Machine-learning estimates, not calculations

According to ML-predicted HSE06, As_Zr–Ge_Hf in ZrHfO₄ (space group Pc) (chemically ordered alloy) (remark: shallow levels aren't counted) has a (+1/−1) CTL above the VBM of 3.46 eV.

According to ML-r²SCAN, the N–vacancy pair moving on the Si sublattice in SiC (space group F4̄3m) (3C, -2 charge state) has a migration barrier of 5.4 eV.

According to surrogate HSE06, Br_N–Y_Ga in GaN has a complex binding energy (positive means attraction) for n-type limit, EF = Ec of 0.09 eV.

According to surrogate HSE06, Ba_Zr–W_Zr in monoclinic ZrO₂ (space group P2₁/c) (remark: shallow levels aren't counted) has a (+2/0) CTL above the VBM of 1.11 eV.

According to estimated HSE06, C_Sc–Zr_Sc in bixbyite Sc₂O₃ (remark: shallow levels aren't counted) has a (0/−2) CTL below the CBM of 1.17 eV.

At the ML-estimated HSE06 level, B_Hf–La_Hf in baddeleyite-type HfO₂ (remark: shallow levels aren't counted) shows a (−2/−3) CTL above the VBM of 5.65 eV.

At the ML-estimated r²SCAN level, the As–vacancy pair moving on the O sublattice in In₂O₃ (space group Ia3̄) (bixbyite, +1 charge state) shows a migration barrier of 2.37 eV.

At the ML-HSE06 level, Cu on Ge's site next to In on Ge's site in rutile GeO2 (space group P42/mnm) (remark: shallow levels aren't counted) shows a (−1/−2) CTL above the VBM of 1.27 eV.

According to surrogate HSE06, Crᵢ–Feᵢ in Si (remark: shallow levels aren't counted) has a (+1/0) CTL above the VBM of 1.03 eV.

According to ML-estimated HSE06, Hf hopping between interstitial positions in GaAs (+2 charge state) has a migration barrier of 1.77 eV.

According to surrogate HSE06, Sn on Al's site next to Ta on Al's site in wurtzite AlN (space group P63mc) has a complex binding energy (positive means attraction) for (Sn_Al–Ta_Al)[+3] formed from Sn_Al[+1] + Ta_Al[+2] of -1.05 eV.

At the surrogate HSE06 level, W hopping between interstitial positions in ZnTe (+2 charge state) shows a migration barrier of 1.16 eV.

According to surrogate HSE06, Sn on Al's site next to interstitial F in alpha-Al2O3 (space group R-3c) (remark: shallow levels aren't counted) has a (0/−2) CTL above the VBM of 6.14 eV.

At the surrogate HSE06 level, As_O–Ca_Ga in beta-Ga₂O₃ (space group C2/m) shows a complex binding energy (positive means attraction) for (As_O–Ca_Ga)[−1] formed from As_O[0] + Ca_Ga[−1] of -0.11 eV.

According to ML-HSE06, Ga on C's site next to Mg on C's site in C (space group Fd-3m) has a complex binding energy (positive means attraction) for (Ga_C–Mg_C)[0] formed from Ga_C[−1] + Mg_C[+1] of 4.27 eV.

According to ML-estimated HSE06, Co migration by the interstitial mechanism in CdTe (space group F-43m) (zinc-blende, charge +2) has a migration barrier of 0.5 eV.

According to ML-estimated HSE06, La on Y's site next to interstitial Cl in cubic Y2O3 (space group Ia-3) (remark: shallow levels aren't counted) has a (+2/+1) CTL below the CBM of 5.28 eV.

At the ML-r²SCAN level, Ta hopping between interstitial positions in GaSb (+2 charge state) shows a migration barrier of 1.64 eV.

According to surrogate HSE06, Ge_Si–Mnᵢ in β-Si₃N₄ (remark: shallow levels aren't counted) has a (−1/−2) CTL above the VBM of 4.98 eV.

At the surrogate HSE06 level, substitutional Se on the S site neighboring a vanadium interstitial in 2H-MoS₂ shows a complex binding energy (positive means attraction) for EF = Ev + Eg/2 of -0.04 eV.

At the surrogate r²SCAN level, As hopping between interstitial positions in Al₅Y₃O₁₂ (space group Ia3̄d) (garnet, -1 charge state) shows a migration barrier of 0.68 eV.

At the ML-predicted HSE06 level, F_O–Lu_Ce in fluorite CeO₂ (remark: shallow levels aren't counted) shows a (+1/0) CTL above the VBM of 0.6 eV.

According to ML-predicted HSE06, Mo on Hf's site next to W on Hf's site in HfSiO4 (space group I41/amd) (remark: shallow levels aren't counted) has a (−1/−2) CTL above the VBM of 5.72 eV.

According to ML-estimated HSE06, Mg on B's site next to W on B's site in BN (space group F-43m) has a complex binding energy (positive means attraction) for (Mg_B–W_B)[−2] formed from Mg_B[−1] + W_B[−1] of -0.01 eV.

According to surrogate HSE06, Al_Ga–Re_Ga in GaP has a complex binding energy (positive means attraction) for n-type limit, EF = Ec of 0.05 eV.

At the ML-HSE06 level, Ga_Zn–Ta_Zn in ZnO (remark: shallow levels aren't counted) shows a (+3/+2) CTL above the VBM of 1.78 eV.

At the ML-estimated HSE06 level, La_Zn–Gaᵢ in ZnGaInO₄ (space group P2/m) (chemically ordered alloy) shows a complex binding energy (positive means attraction) for (La_Zn–Gaᵢ)[+1] formed from La_Zn[+1] + Gaᵢ[+1] + e⁻ of -0.17 eV.

According to ML-predicted HSE06, O_Ge–Oᵢ in Ge has a complex binding energy (positive means attraction) for neutral pair from neutral constituents of 1.2 eV.

According to estimated HSE06, C_Ge–Geᵢ in zinc-blende SiGe (chemically ordered alloy) has a complex binding energy (positive means attraction) for n-type limit, EF = Ec of 1.08 eV.

At the ML-HSE06 level, Cd_Si–Ga_Si in α-quartz SiO₂ shows a complex binding energy (positive means attraction) for (Cd_Si–Ga_Si)[+1] formed from Cd_Si[+1] + Ga_Si[0] of 1.12 eV.

According to ML-estimated r²SCAN, Sn migration by the interstitial mechanism in WSe2 (space group P63/mmc) (bulk 2H, charge +2) has a migration barrier of 1.58 eV.